# A fitted model's guesses for real and hypothetical materials (not calculations)

H_i in CuAlCl4 (cuprous aluminum tetrachloride) (#112) was studied in ML-r²SCAN with HSE06 band edges (remark: further charges may be stable), where its (+/0) charge transition level above the VBM equals 1.35 eV.
O_N in Sn3N4 (tin nitride) (#227) was studied in ML-r²SCAN with HSE06 band edges (remark: further charges may be stable), where its (+/0) charge transition level above the VBM equals 1.61 eV.
V_Bi in Bi3SeO9B (#173) was studied in ML-HSE06 (remark: further charges may be stable), where its (+/0) charge transition level above the VBM equals 1.00 eV.
Interstitial W in Ba3WN4 (Pmn21) was studied in ML-r²SCAN with HSE06 band edges (remark: further charges may be stable), where its (+/0) charge transition level above the VBM equals 2.23 eV.
Mg on Cu's site in SrCuAs (P63/mmc) was studied in ML-HSE06 (remark: further charges may be stable), where its (+/0) charge transition level above the VBM equals 0.50 eV.
Within ML-HSE06, Al_Ge in HfGeO4 (hafnium germanate) (#141) (remark: further charges may be stable) is found to have a (+/0) charge transition level above the VBM of 0.26 eV.
Si on Ga's site in Sr5Ga6O14 (P21/c) was studied in ML-HSE06 (remark: further charges may be stable), where its (+/0) charge transition level above the VBM equals 4.79 eV.
Within ML-DD-RSH-CAM, O on Ca's site in CaSeO4 (P6422) (remark: further charges may be stable) is found to have a (+/0) charge transition level above the VBM of 3.01 eV.
Within ML-HSE06, V_Cu in RuTiCuO6 (#7) (remark: further charges may be stable) is found to have a (+/0) charge transition level above the VBM of 0.62 eV.
Within ML-HSE06, N_Ti in TiBeN2 (#122) (remark: further charges may be stable) is found to have a (+/0) charge transition level above the VBM of 1.89 eV.
Within ML-r²SCAN with HSE06 band edges, Ni_Zn in ZnSrAsF (#129) (remark: further charges may be stable) is found to have a (+/0) charge transition level above the VBM of 0.11 eV.
Within ML-r²SCAN+rVV10 with HSE06 band edges, Ca_Hg in Hg2GeO4 (#70) (remark: further charges may be stable) is found to have a (+/0) charge transition level above the VBM of 0.44 eV.